{"compound": "crystalline Zr3IrC4/a-HfO2 interface", "method": "ML-r2SCAN", "remark": "a learned potential made the glass", "ideal work of separation with unrelaxed surfaces [J m⁻²]": 1.97}
{"compound": "ErCu2Ge2", "space_group": "I4/mmm", "method": "ML-r2SCAN", "intraband plasma frequency [eV]": 4.82}